Predictions of a model fitted to DFT for materials that may not exist (not calculations).

When ordered Mg$_{0.5}$Cd$_{0.5}$BeSe$_{2}$ in I$\bar{4}$2m, No. 121 is calculated with ML-r2SCAN+rVV10 and r2SCAN, the dimensionless Fröhlich hole–phonon coupling constant is 0.96.
When HfI$_{4}$ in P2/c, No. 13 is calculated with ML-r2SCAN+rVV10 and r2SCAN, the dimensionless Fröhlich hole–phonon coupling constant is 2.42.
We ran ML-r2SCAN+rVV10 and r2SCAN on SrZnAl2S5 in C2/m and found that its dimensionless Fröhlich hole–phonon coupling constant is 2.98.
When Ba(N$_{3}$)$_{2}$ in P2$_{1}$/m, No. 11 is calculated with ML-r²SCAN, the dimensionless Fröhlich hole–phonon coupling constant is 9.3.